Surrogate-model predictions

Calculations on a film of tetragonal TiAl₃(101) on hexagonal BaAg₅(0001) with ML-r2SCAN+rVV10 yield a work of separation of 2.3 J/m².
Calculations on a film of cubic CoSi(100) on C11b TaNi₂(001) with ML-r2SCAN+rVV10 yield a work of separation of 4.6 J/m².
Calculations on a film of hexagonal TaS₂(0001) on rhombohedral KLaO₂(0001) with ML-r2SCAN+rVV10 (remark: this method failed a lab check: work of separation) yield a work of separation of 0.5 J/m².
Calculations on a film of ε-Ni₃N(0001) on tetragonal AlGaAs₂(001) [zincblende (100)] with ML-r2SCAN+rVV10 (remark: this method failed a lab check: work of separation) yield a work of separation of 2.4 J/m².
Calculations on a film of orthorhombic LaAsTe(001) on tetragonal AgLaOS(001) with ML-r2SCAN+rVV10 yield a work of separation of 1.6 J/m².
With ML-r2SCAN+rVV10, we obtain for P6/mmm TaB2(10-11) on Ia-3 Tm2O3(110) (remark: this method failed a lab check: work of separation) a work of separation of 1.6 J/m².
With ML-r2SCAN+rVV10, we obtain for a film of TiSi₂(010) [Cmcm] on hexagonal ScB₂(112̄0) a work of separation of 3.3 J/m².
Calculations on a film of cubic BaNbO₃(100) on hexagonal CuAlO₂(101̄0) with ML-r2SCAN+rVV10 (remark: this method failed a lab check: work of separation) yield a work of separation of 1 J/m².
Calculations on a film of tetragonal Nb₅Se₄(100) on cubic RbBr(100) with ML-r2SCAN+rVV10 (remark: this method failed a lab check: work of separation) yield a work of separation of 0.1 J/m².
Calculations on a film of cubic ScAl₃(100) on ReO3-type UO₃(100) with ML-r2SCAN+rVV10 (remark: this method failed a lab check: work of separation) yield a work of separation of 2.9 J/m².
Calculations on a film of β-TeO₃(011̄2) on tetragonal AgYTe₂(001) with ML-r2SCAN+rVV10 yield a work of separation of 2.1 J/m².
With ML-r2SCAN+rVV10, we obtain for I41/amd BaCu2O2(100) on Pnma K2SO4(100) a work of separation of 0.7 J/m².
Calculations on a film of face-centered cubic Rh(110) on orthorhombic Li₂PdO₂(001) with ML-r2SCAN+rVV10 (remark: this method failed a lab check: work of separation) yield a work of separation of 1.6 J/m².
Calculations on Rh(001) on a Ti₂N(110) (anti-rutile type) substrate with ML-r2SCAN+rVV10 (remark: this method has passed no lab check, and failed one on pairs that react) yield a work of separation of 4.9 J/m².
Calculations on a film of orthorhombic CoB(001) on orthorhombic Ru₅Si₃(100) with ML-r2SCAN+rVV10 yield a work of separation of 4.7 J/m².
Calculations on Ccce AuSn4(001) on P4/mmm TiAl(001) with ML-r2SCAN+rVV10 yield a work of separation of 3.3 J/m².